{"formula": "single-layer ZrS2/TiN(110)", "xc": "ML-r2SCAN+rVV10", "unrelaxed work of separation [J/m²]": 1.72}
{"formula": "single-layer GaS/V(110)", "xc": "ML-r2SCAN+rVV10", "unrelaxed work of separation [J/m²]": 4.53}
{"formula": "single-layer WSSe (S side down)/Zn(0001)", "xc": "ML-r2SCAN+rVV10", "unrelaxed work of separation [J/m²]": 0.45}
{"formula": "single-layer MoSi2N4/NbS2", "xc": "ML-r2SCAN+rVV10", "unrelaxed work of separation [J/m²]": 0.32}